| compound | space group | theory | remark | result |
|---|---|---|---|---|
| PbHf0.5Ge0.5O3/KNbO3 on BaTiO3(001) | - | an ML model of a dielectric-dependent hybrid + SOC | this method failed a lab check | barrier height for holes going from the first layer to the second layer 0.68 eV |
| hexagonal VCoC | #194 | ML-r²SCAN | - | electrical resistivity at 300 K 40.6 μΩ·cm |